Predictions of a model fitted to DFT for known or invented materials (not simulated directly).

Crystal; Space group; Case; Method; Remark; Result
Sc2Au5In3; Cmc21; -; ML-r²SCAN; -; bulk modulus 105 GPa
Ca2La2PrNb2Os2; P4/nmm; -; ML-r²SCAN; -; bulk modulus 44.5 GPa
cubic ZnTe(110) on top of cubic TiRu(110); -; -; ML-r2SCAN+rVV10; this method failed a lab check; work of separation 2.13 J/m²
Ca2Bi4Ti5O18; No. 127; -; ML-HSE; -; electronic permittivity 5.64
P4/mmm TiAl(101) on P42/mnm RuO2(101); -; -; ML-r2SCAN+rVV10; this method failed a lab check; work of separation 5.42 J/m²
AuIn2/In2AsP(110) stack; -; -; ML-r²SCAN; -; interface energy 0.69 J/m²
MnSSe(100) surface; No. 198; -; ML-r²SCAN; -; ionization energy 5.26 eV
interface of Ga0.6875Al0.3125N with In0.0625Al0.1875Ga0.75N on In0.1875Ga0.8125N(0001); -; -; ML-HSE06+SOC; this method failed a lab check; hole barrier from the first layer into the second -0.06 eV
amorphous Ge45Sn17Te22Se16; -; -; ML-r2SCAN with HSE06's shift; "a learned potential made the glass; this method failed a lab check"; predicted Tauc gap 0.39 eV
NiV2O6; C2/m; (201) surface; ML-r2SCAN+U+rVV10; -; surface energy 0.84 J/m2
Y2HfO5; Pnma; Y on Hf's site, in the growth that favours it most; ML-r2SCAN with HSE06 band edges; further charges may be stable; formation energy with Fermi level in mid gap 0.00 eV
Ba5Ge5Sn; No. 187; neutral Ba vacancy, Ba-rich; ML-r²SCAN; -; formation energy 2.23 eV
Ca2Sc3Ge4; Pnma; -; ML-r²SCAN; -; phonon-limited resistivity at 300 K 165 μΩ cm
Ba2Mg12Zn7; No. 69; -; ML-r²SCAN; -; plasma frequency 3.93 eV
amorphous Hf48Si28P24 oxide; -; -; ML-r2SCAN+rVV10; a learned potential made the glass; Young's modulus 82 GPa
ordered YAl0.5In0.5Se3(11-1) surface; No. 9; -; ML-r²SCAN; -; surface energy 0.41 J/m2